Surrogate-model predictions.

At the ML-DFT-r2SCAN level, the crystalline Ta3HfN4–a-HfO2 interface, with 4.5 interfacial O atoms per nm² (remark: a learned potential made the glass) shows an unrelaxed work of adhesion of 4.91 J/m^2. According to ML-DFT-r2SCAN, the crystalline W3TiHf4–a-Al2O3 interface (remark: a learned potential made the glass) has an unrelaxed work of adhesion of 3.82 J/m^2. At the ML-DFT-r2SCAN level, the crystalline WAlC2–a-HfSiO4 interface, with 7 interfacial O atoms per nm² (remark: a learned potential made the glass) shows an unrelaxed work of adhesion of 1.71 J/m^2. At the ML-DFT-r2SCAN level, the V3Pt–a-SiO2 interface (remark: a learned potential made the glass) shows an unrelaxed work of adhesion of 1.64 J/m^2. At the ML-DFT-r2SCAN level, the Ta3Lu–a-SiO2 interface (remark: a learned potential made the glass) shows an unrelaxed work of adhesion of 2.86 J/m^2. According to ML-DFT-r2SCAN, the crystalline CuNi–a-Al2O3 interface, with 7 interfacial O atoms per nm² (remark: a learned potential made the glass) has an unrelaxed work of adhesion of 1.92 J/m^2. According to ML-DFT-r2SCAN, crystalline PtNi on amorphous ZrO2 (remark: a learned potential made the glass) has an unrelaxed work of adhesion of 1.44 J/m^2. According to ML-DFT-r2SCAN, the crystalline HfC–a-SiO2 interface (remark: a learned potential made the glass) has an unrelaxed work of adhesion of 1.02 J/m^2. According to ML-DFT-r2SCAN, the Y3Hf–a-HfSiO4 interface (remark: a learned potential made the glass) has an unrelaxed work of adhesion of 3.28 J/m^2. According to ML-DFT-r2SCAN, the crystalline NbTaC2–a-ZrO2 interface, with 4.5 interfacial O atoms per nm² (remark: a learned potential made the glass) has an unrelaxed work of adhesion of 3.40 J/m^2. According to ML-DFT-r2SCAN, largely disordered AuRu on amorphous HfO2 with 2 O/nm² between them (remark: a learned potential made the glass) has an unrelaxed work of adhesion of 1.83 J/m^2. According to ML-DFT-r2SCAN, the Sb3Si–a-ZrO2 interface, with 4.5 interfacial O atoms per nm² (remark: a learned potential made the glass) has an unrelaxed work of adhesion of 2.31 J/m^2. At the ML-DFT-r2SCAN level, the Ni3Mg–a-HfO2 interface (remark: a learned potential made the glass) shows an unrelaxed work of adhesion of 2.41 J/m^2. At the ML-DFT-r2SCAN level, the crystalline Mo3TiN4–a-ZrO2 interface (remark: a learned potential made the glass) shows an unrelaxed work of adhesion of 2.19 J/m^2. According to ML-DFT-r2SCAN, the MgCo–a-SiO2 interface (remark: a learned potential made the glass) has an unrelaxed work of adhesion of 1.08 J/m^2. According to ML-DFT-r2SCAN, the crystalline AlNb–a-HfO2 interface (remark: a learned potential made the glass) has an unrelaxed work of adhesion of 2.52 J/m^2. According to ML-DFT-r2SCAN, the BeSn–a-HfO2 interface (remark: a learned potential made the glass) has an unrelaxed work of adhesion of 1.98 J/m^2. According to ML-DFT-r2SCAN, the Pt3Mn–a-Al2O3 interface (remark: a learned potential made the glass) has an unrelaxed work of adhesion of 1.39 J/m^2. At the ML-DFT-r2SCAN level, the AlIr–a-HfSiO4 interface (remark: a learned potential made the glass) shows an unrelaxed work of adhesion of 1.52 J/m^2. At the ML-DFT-r2SCAN level, the crystalline Al3Ru–a-ZrO2 interface (remark: a learned potential made the glass) shows an unrelaxed work of adhesion of 2.38 J/m^2. At the ML-DFT-r2SCAN level, Al3Zr on amorphous HfO2 with 7 O/nm² between them (remark: a learned potential made the glass) shows an unrelaxed work of adhesion of 3.06 J/m^2. At the ML-DFT-r2SCAN level, the Hf3Cu–a-SiO2 interface (remark: a learned potential made the glass) shows an unrelaxed work of adhesion of 2.85 J/m^2. According to ML-DFT-r2SCAN, the largely disordered AlY–a-Al2O3 interface (remark: a learned potential made the glass) has an unrelaxed work of adhesion of 3.24 J/m^2. At the ML-DFT-r2SCAN level, the crystalline Ti3Nb–a-ZrO2 interface (remark: a learned potential made the glass) shows an unrelaxed work of adhesion of 4.70 J/m^2. According to ML-DFT-r2SCAN, the FeSb–a-ZrO2 interface (remark: a learned potential made the glass) has an unrelaxed work of adhesion of 0.26 J/m^2. At the ML-DFT-r2SCAN level, the largely disordered BeHf–a-HfO2 interface, with 7 interfacial O atoms per nm² (remark: a learned potential made the glass) shows an unrelaxed work of adhesion of 3.32 J/m^2. At the ML-DFT-r2SCAN level, the Cr3Ti–a-SiO2 interface (remark: a learned potential made the glass) shows an unrelaxed work of adhesion of 2.38 J/m^2. According to ML-DFT-r2SCAN, FeZn on amorphous ZrO2 (remark: a learned potential made the glass) has an unrelaxed work of adhesion of 0.98 J/m^2. At the ML-DFT-r2SCAN level, the PtY–a-HfSiO4 interface (remark: a learned potential made the glass) shows an unrelaxed work of adhesion of 1.91 J/m^2. At the ML-DFT-r2SCAN level, the Fe3Co–a-ZrO2 interface (remark: a learned potential made the glass) shows an unrelaxed work of adhesion of 2.27 J/m^2. At the ML-DFT-r2SCAN level, the LaRh–a-SiO2 interface (remark: a learned potential made the glass) shows an unrelaxed work of adhesion of 1.85 J/m^2. At the ML-DFT-r2SCAN level, the crystalline Ta3Cu–a-HfO2 interface, with 4.5 interfacial O atoms per nm² (remark: a learned potential made the glass) shows an unrelaxed work of adhesion of 3.30 J/m^2.